Estimates from a network trained on simulations for possibly hypothetical materials (not simulated directly).

Calculations on diffusion of interstitial Ra in O7Ra3Zr2 (I4/mmm, #139) (ion charge: 2, path: the easiest) with ML-r²SCAN on a learned potential's paths yield a migration barrier E_m of 0.8 eV.

With ML-HSE06 on a learned potential's paths, we obtain for diffusion of interstitial Ti in CsNa2O4RbTi (Ima2, #46) (ion charge: 2, path: the easiest) a migration barrier E_m of 1.2 eV.

Calculations on Mn vacancy (V(Mn)) diffusion in Mn (Fm-3m, #225) (path: the easiest) with ML-r²SCAN on a learned potential's paths yield a migration barrier E_m of 0.7 eV.

With ML-r²SCAN+rVV10 on a learned potential's paths, we obtain for Sb migration by the vacancy mechanism in YScGaSbO7 (Ima2) (charge: 3, path: the easiest) a migration barrier E_m of 2.6 eV.

Calculations on Sr vacancy (V(Sr)) diffusion in O5Si2Sr (P-1, #2) (ion charge: 2, path: the easiest) with ML-HSE06 on a learned potential's paths yield a migration barrier E_m of 3.0 eV.

With ML-r²SCAN on a learned potential's paths, we obtain for Ge vacancy (V(Ge)) diffusion in CaGe2 (Cmcm, #63) (path: the easiest) a migration barrier E_m of 0.4 eV.

With ML-r²SCAN on a learned potential's paths, we obtain for diffusion of interstitial Li in Li2O3Se (P21/c, #14) (ion charge: 1, path: the easiest) a migration barrier E_m of 0.3 eV.

With ML-r²SCAN+rVV10 on a learned potential's paths, we obtain for diffusion of interstitial Te in MgTe2Zn (P-4m2, #115) (path: the easiest) a migration barrier E_m of 0.2 eV.

Calculations on diffusion of interstitial Li in CuLi5S3 (C2/c, #15) (ion charge: 2, path: the easiest) with ML-HSE06 on a learned potential's paths yield a migration barrier E_m of 0.4 eV.

Calculations on diffusion of interstitial Rh in Ca4Pd4Pt3RhSn8 (Amm2, #38) (path: the easiest) with ML-r²SCAN on a learned potential's paths yield a migration barrier E_m of 0.8 eV.

With ML-r²SCAN on a learned potential's paths, we obtain for O migration by the vacancy mechanism in C16H13ClO2 (P21) (charge: -2, path: the easiest) a migration barrier E_m of 1.1 eV.

With ML-HSE06 on a learned potential's paths, we obtain for P vacancy (V(P)) diffusion in Bi2Mg6NP (Fm-3m, #225) (ion charge: 2, path: the easiest) a migration barrier E_m of 2.1 eV.

With ML-r²SCAN on a learned potential's paths, we obtain for O vacancy (V(O)) diffusion in CuOY3 (Pnma, #62) (path: the easiest) a migration barrier E_m of 2.4 eV.

With ML-HSE06 on a learned potential's paths, we obtain for diffusion of interstitial Mg in Cd3MgS4 (I-42m, #121) (ion charge: 2, path: the easiest) a migration barrier E_m of 1.1 eV.

With ML-r²SCAN on a learned potential's paths, we obtain for O migration by the vacancy mechanism in K2CaV2O7 (P-1) (charge: -2, path: the easiest) a migration barrier E_m of 0.5 eV.

With ML-r²SCAN on a learned potential's paths, we obtain for Sr vacancy (V(Sr)) diffusion in O3SrTi (Pnma, #62) (ion charge: 2, path: the easiest) a migration barrier E_m of 3.7 eV.

Calculations on diffusion of interstitial Ba in Ba5O15Ta4 (P-3c1, #165) (ion charge: 2, path: the easiest) with ML-r²SCAN on a learned potential's paths yield a migration barrier E_m of 0.5 eV.

Calculations on Mn vacancy (V(Mn)) diffusion in CaGe9Mn2Re3 (P-62m, #189) (path: the easiest) with ML-r²SCAN on a learned potential's paths yield a migration barrier E_m of 1.9 eV.

With ML-HSE06 on a learned potential's paths, we obtain for Ta migration by the vacancy mechanism in Zn32Ta15NbO72 (P3) (charge: 2, path: the easiest) a migration barrier E_m of 2.9 eV.

With ML-r²SCAN on a learned potential's paths, we obtain for O vacancy (V(O)) diffusion in HfO4Ti (P-4m2, #115) (ion charge: -2, path: the easiest) a migration barrier E_m of 0.5 eV.

With ML-r²SCAN+rVV10 on a learned potential's paths, we obtain for Ra vacancy (V(Ra)) diffusion in RaTe2 (P4/mmm, #123) (ion charge: 2, path: the easiest) a migration barrier E_m of 0.8 eV.

Calculations on Te migration by the interstitial mechanism in ZnBe3Te4 (R3m) (path: the easiest) with ML-r²SCAN on a learned potential's paths yield a migration barrier E_m of 0.1 eV.

Calculations on diffusion of interstitial La in Bi2La4Ni (I4/mmm, #139) (ion charge: 3, path: the easiest) with ML-HSE06 on a learned potential's paths yield a migration barrier E_m of 0.6 eV.

With ML-r²SCAN on a learned potential's paths, we obtain for Ca migration by the vacancy mechanism in Ca5Ta4Nb2O20 (P-1) (charge: 2, path: the easiest) a migration barrier E_m of 1.9 eV.